Estimated by a model fitted to DFT

At the estimated HSE06 level, a single Y atom replacing Al in the first coordination shell of B at a site normally held by Al in α-Al2O3 (R-3c) shows a binding energy (positive if they attract) (Fermi level at the valence band's top) of 0.25 eV.